{"formula": "Pb3Se2Br2", "sg": "C2/m", "xc": "ML-r2SCAN+rVV10", "rigidity modulus [GPa]": 10.7}
{"formula": "SrSc7Sb7Ir7O44", "sg": "P-1", "xc": "ML-r2SCAN meta-GGA", "rigidity modulus [GPa]": 84}
{"formula": "Ag2SO3", "sg": "P21/c", "xc": "ML-r2SCAN+rVV10", "rigidity modulus [GPa]": 13.1}
{"formula": "Y2ZrGeTe6", "sg": "Fdd2", "xc": "ML-r2SCAN+rVV10", "rigidity modulus [GPa]": 21.7}